Learned estimates of DFT results for materials that may not exist

Calculations on Zr0.58B0.37P0.05 glass with ML-r2SCAN (remark: a learned potential made the glass) yield a density of 5.99 g/cc.
Calculations on amorphous Al39Ca28B17Si16 oxide with ML-r2SCAN+rVV10 (remark: a learned potential made the glass) yield a density of 2.73 g/cc.
Calculations on amorphous Co62Hf38 oxide with ML-r2SCAN+rVV10 (remark: a learned potential made the glass) yield a density of 7.58 g/cc.
With ML-r2SCAN+rVV10, we obtain for amorphous Ta46Al31Co17Ba6 oxide (remark: a learned potential made the glass) a density of 6.26 g/cc.
Calculations on Mg0.78Sr0.14Ge0.08O1.08 glass with ML-r2SCAN+rVV10 (remark: a learned potential made the glass) yield a density of 3.45 g/cc.
Calculations on amorphous In70W18Sn12 oxide with ML-r2SCAN+rVV10 (remark: a learned potential made the glass) yield a density of 6.92 g/cc.
With ML-r2SCAN+rVV10, we obtain for Se0.44Sb0.27Ge0.15Te0.14 glass (remark: a learned potential made the glass) a density of 5.12 g/cc.
With ML-r2SCAN+rVV10, we obtain for amorphous In78Ge22 oxide (remark: a learned potential made the glass) a density of 6.39 g/cc.
Calculations on Zr0.82Al0.18O1.91 glass with ML-r2SCAN+rVV10 (remark: a learned potential made the glass) yield a density of 5.19 g/cc.
With ML-r2SCAN+rVV10, we obtain for amorphous Si62Zn20Co15La3 oxide (remark: a learned potential made the glass) a density of 3.16 g/cc.
With ML-r2SCAN+rVV10, we obtain for Te0.39S0.37Sb0.13Ni0.11 glass (remark: a learned potential made the glass) a density of 4.74 g/cc.
With ML-r2SCAN+rVV10, we obtain for Ga0.41Hf0.41Zr0.18O1.79 glass (remark: a learned potential made the glass) a density of 7.12 g/cc.
Calculations on glassy 84.8ZnO–8.7Ga2O3–6.5SiO2 (mol%) with ML-r2SCAN+rVV10 (remark: a learned potential made the glass) yield a density of 5.22 g/cc.
With ML-r2SCAN, we obtain for glassy Ni0.55Sc0.45 (remark: a learned potential made the glass) a density of 5.66 g/cc.
With ML-r2SCAN+rVV10, we obtain for Mg0.56Ge0.44O1.44 glass (remark: a learned potential made the glass) a density of 3.92 g/cc.
With ML-r2SCAN+rVV10, we obtain for amorphous Hf77La13Ti10 oxide (remark: a learned potential made the glass) a density of 8.51 g/cc.